interface between PtTa and a-HfO2, interfacial oxygen 2 nm⁻² | ML-r²SCAN (remark: a learned potential made the glass) | work of separation with slabs frozen at the interface geometry 3.46 J m-2
interface between crystalline CaZr and a-HfO2, interfacial oxygen 7 nm⁻² | ML-r²SCAN (remark: a learned potential made the glass) | work of separation with slabs frozen at the interface geometry 3.22 J m-2
interface between Ni3Pt and a-HfO2 | ML-r²SCAN (remark: a learned potential made the glass) | work of separation with slabs frozen at the interface geometry 1.96 J m-2
interface between Ir3Ba and a-SiO2 | ML-r²SCAN (remark: a learned potential made the glass) | work of separation with slabs frozen at the interface geometry 1.35 J m-2
interface between crystalline CuTa and a-Al2O3, interfacial oxygen 2 nm⁻² | ML-r²SCAN (remark: a learned potential made the glass) | work of separation with slabs frozen at the interface geometry 2.83 J m-2
interface between crystalline TiHfN2 and a-HfSiO4 | ML-r²SCAN (remark: a learned potential made the glass) | work of separation with slabs frozen at the interface geometry 1.49 J m-2
largely disordered BeTi on amorphous Al2O3 with 4.5 O/nm² between them | ML-r²SCAN (remark: a learned potential made the glass) | work of separation with slabs frozen at the interface geometry 3.02 J m-2
interface between V3Ta and a-Al2O3 | ML-r²SCAN (remark: a learned potential made the glass) | work of separation with slabs frozen at the interface geometry 3.20 J m-2